At the ML-r2SCAN+rVV10 level, AgRb2Se4V in Fddd, No. 70 shows a hole effective mass of 1.34 m₀.

According to ML-r2SCAN, AgScSnS3 in Pnma has a hole effective mass of 0.92 m₀.

At the ML-r2SCAN level, AlF12GaK2Sr2 in Imm2, No. 44 shows a hole effective mass of 20.1 m₀.

According to ML-r2SCAN+rVV10, As2Se2Te in Pmn2_1, No. 31 has a hole effective mass of 0.54 m₀.

At the ML-r2SCAN+rVV10 level, O2Rb2Sn in P-1, No. 2 shows a hole effective mass of 1.65 m₀.

According to ML-r2SCAN, O7P2Tm3 in P2/m, No. 10 has a hole effective mass of 1.32 m₀.

At the ML-r2SCAN+U+rVV10 level, Cd6TeSeCl14 in Aea2 shows a hole effective mass of 4.1 m₀.

At the ML-r2SCAN level, Ge3N4Y2 in P-42_1m, No. 113 shows a hole effective mass of 0.87 m₀.

According to ML-r2SCAN, BaCdS2 in Pnma, No. 62 has a hole effective mass of 1.14 m₀.

According to ML-r2SCAN+U, Cu11Mo5Na2O27 in R3c, No. 161 has a hole effective mass of 10.5 m₀.

At the ML-r2SCAN level, AgCrSe4Ti in Ima2, No. 46 shows a hole effective mass of 0.46 m₀.

At the ML-r2SCAN level, BaBi3IO4Se in Pmn2_1, No. 31 shows a hole effective mass of 1.23 m₀.

According to ML-r2SCAN, As3KO12Sn2 in R-3c, No. 167 has a hole effective mass of 3.7 m₀.

According to ML-r2SCAN+rVV10, C6H18MgN4O12S2 in P-1, No. 2 has a hole effective mass of 16.1 m₀.

According to ML-r2SCAN+rVV10, FO4PSn2 in P-1, No. 2 has a hole effective mass of 1.30 m₀.

At the ML model of a calculation of effective masses (r2SCAN on HSE06's structure, without spin-orbit coupling) level, C6H8O6U in P-1, No. 2 shows a ⟨m_h*⟩ of 9.6 m₀.

At the ML-r2SCAN level, Ba2InO3Cl in P4/nmm shows a hole effective mass of 0.95 m₀.

According to ML-r2SCAN+rVV10, without spin-orbit coupling, averaged at 300 K, over all directions, Be4Se5Zn in P2_1, No. 4 has a ⟨m_h*⟩ of 0.72 m₀.

According to ML-r2SCAN+rVV10, K2LiI3 in Pnma has a hole effective mass of 2.60 m₀.

At the ML-r2SCAN+rVV10 level, dithallium pentasulfide in P2_12_12_1, No. 19 shows a hole effective mass of 2.69 m₀.

At the ML-r2SCAN level, CsIn2RbS4 in P-6m2, No. 187 shows a hole effective mass of 1.74 m₀.

At the ML-r2SCAN level, CaGaGeO6Y in Pm, No. 6 shows a hole effective mass of 3.02 m₀.

At the ML-r2SCAN level, MgAgF4 in I41/a shows a hole effective mass of 14.0 m₀.

At the ML-r2SCAN+U level, CuFeGaGeO6 in Cm, No. 8 shows a hole effective mass of 6.0 m₀.

According to ML-r2SCAN+rVV10, Br6Cs2HgMg in Fm-3m, No. 225 has a hole effective mass of 1.14 m₀.

According to ML-r2SCAN, NaO6Pr2Se in P2_1/c, No. 14 has a hole effective mass of 8.5 m₀.

According to ML-r2SCAN+U+rVV10, Br3H4MnN in P1, No. 1 has a hole effective mass of 3.20 m₀.

At the ML-r2SCAN level, CaO12Sr3Tc4 in Pmm2, No. 25 shows a hole effective mass of 2.65 m₀.

According to ML-r2SCAN+U, Ca4Mn3V6Te2O23 in Cmcm has a hole effective mass of 9.9 m₀.

At the ML model of a calculation of effective masses (r2SCAN on HSE06's structure, without spin-orbit coupling) level, bismuth(III) telluride in P-31c, No. 163 shows a ⟨m_h*⟩ of 0.33 m₀.

According to ML-r2SCAN+rVV10, barium titanium trisulfide in Pna2_1, No. 33 has a hole effective mass of 1.08 m₀.

At the ML-r2SCAN+rVV10 level, Li2CeI6 in R-3 shows a hole effective mass of 2.15 m₀.